Surrogate-model predictions

Crystal	Method	Remark	Work of separation [J/m²]
platinum silicide (111)–AgMg (110) interface	estimated r2SCAN+rVV10	this method has passed no lab check, and failed one on pairs that react	2.32
pyrochlore bismuth iridate (110) on a tetragonal lanthanum copper oxyselenide (102) substrate	estimated r2SCAN+rVV10	this method failed a lab check: work of separation	1.42
cubic LaCd (100) on a t-HfO2 (001) substrate	estimated r2SCAN+rVV10	this method failed a lab check: work of separation	1.69
Fm-3m Pt(100) on Fd-3m YNi2(111)	estimated r2SCAN+rVV10	-	4.68
hexagonal ruthenium (0001) on an α-BaCu2Se2 (101) substrate	estimated r2SCAN+rVV10	this method failed a lab check: work of separation	2.43
D03 triiron silicide (111) on a L12 NbRh3 (111) substrate	estimated r2SCAN+rVV10	-	4.34
Pm-3n Nb3Sn(110) on Pm-3m FeRh(110)	estimated r2SCAN+rVV10	-	4.41
beryllium oxide (11−20)–potassium (110) interface	estimated r2SCAN+rVV10	this method failed a lab check: a work of adhesion's change between two substrates	0.4
rhombohedral PdCoO2 (0001) on a MgCu2-type YPt2 (111) substrate	estimated r2SCAN+rVV10	-	5.22
tetragonal Y2BiO2 (001) on a monoclinic hafnium tritelluride (001) substrate	estimated r2SCAN+rVV10	-	2.16
yttrium disilicate (110)–nickel (001) interface	estimated r2SCAN+rVV10	this method failed a lab check: a work of adhesion's change between two substrates	1.36
hexagonal aluminum diboride (10-11) on an orthorhombic strontium zinc oxide (001) substrate	estimated r2SCAN+rVV10	this method failed a lab check: work of separation	1.63
P63/mmc La(0001) on R-3m Bi2Te2S(0001)	estimated r2SCAN+rVV10	this method failed a lab check: work of separation	1.81
Fm-3m Co2MnGa(110) on I-42d AgGaS2(101)	estimated r2SCAN+rVV10	this method failed a lab check: work of separation	1.72
tetragonal RuIn3 (001) on an orthorhombic K2PtS2 (001) substrate	estimated r2SCAN+rVV10	-	0.83
tetragonal Nb3B2 (100) on a monoclinic Ni3Sn4 (100) substrate	estimated r2SCAN+rVV10	-	3.97